# Output of a DFT surrogate for real and hypothetical materials (not calculations)

According to ML-r2SCAN+rVV10, MgBr₂ in P3̄m1 has a modulus of rigidity of 12.6 GPa.
According to ML-r2SCAN meta-GGA, the Ge₃PtSb(210) surface in Pnma has an E_vac − EF of 4.56 eV.
According to ML-r2SCAN+U, SrLa₂Cr₂CO₉ in P1 (remark: without LO-TO splitting) has a highest Γ-point phonon frequency of 1211 cm-1.
At the ML-r2SCAN+rVV10 level, copper dissolved at low concentration in Sb in R3̄m shows a ΔH_sol (elemental solute reference) of 1.14 eV.
At the ML-HSE06+SOC level, Si₀.₀₃₁₂₅Ge₀.₉₆₈₇₅/In₀.₅Al₀.₅P, (110) orientation, at the in-plane lattice constant of AlAs₀.₃₇₅P₀.₆₂₅ (remark: this method failed a lab check) shows a valence band offset of Si₀.₀₃₁₂₅Ge₀.₉₆₈₇₅ with respect to In₀.₅Al₀.₅P of 1.35 eV.
At the ML-r2SCAN and r2SCAN+rVV10 level, La₅Cu₂Au₃Se₁₀ in P2₁ shows a static εr of 21.8.
At the ML-r2SCAN meta-GGA level, nickel dissolved at low concentration in Hf in P6₃/mmc shows a ΔH_sol (elemental solute reference) of 0.69 eV.
According to ML-HSE06+SOC, Al₀.₇₅Ga₀.₂₅N/In₀.₁₂₅Al₀.₃₇₅Ga₀.₅N, (101̄0) orientation, at the in-plane lattice constant of Al₀.₃₅Ga₀.₆₅N (remark: this method failed a lab check) has a conduction band offset of In₀.₁₂₅Al₀.₃₇₅Ga₀.₅N with respect to Al₀.₇₅Ga₀.₂₅N of -0.80 eV.